Neural-network predictions (not calculations).

When a film of Nb (110) on quartz-structured GeO2 (0001) is calculated with ML-r2SCAN+rVV10 with HSE06 band edges, the n-type Schottky barrier height is 0.8 eV.
When Au4SnBi (F-43m) is calculated with ML-r²SCAN, the predicted band gap is 0.0 eV.
We ran ML-r2SCAN+rVV10 on amorphous zirconium indium oxynitride (Zr0.61In0.39O0.722N0.722) (remark: a learned potential made the glass) and found that its dens. is 6.0 g/cm^3.
We ran ML-r2SCAN+rVV10 on Ca4In2Sn5 (No. 19) and found that its predicted band gap is 0.0 eV.